Estimates, from a fitted model

Columns: ML-estimated stiffness coefficient C12 [GPa]; ML-estimated bulk modulus [gigapascals]; ML-estimated microhardness [HV]
NaTa2N5 | 120, 160, 1200
EuBr2 | 15, 29, 69
BiZn2 | 39, 47, 130
Ti3Mn7 | 25, 140, 1100
Nb0.909Zn1.92Fe0.08 | 90, 150, 705
ScNiAl5 | 40, 100, 587
Cs2Zn2Sb3B | 14, 21, 200
ScB2Co2Ge | 110, 190, 1300
Zn11SbN9 | 100, 140, 617
I-4 InAsSe4 | 5.3, 21, 160
F0.2Cl1.8 | 4.7, 6.4, 53
PtO0.8S0.2 | 120, 190, 586
K2TeF6 | 18, 22, 110
Cu0.9977Li0.0023 | 120, 140, 190
ZrV3 | 100, 130, 430
Ti0.39V0.61 | 110, 130, 370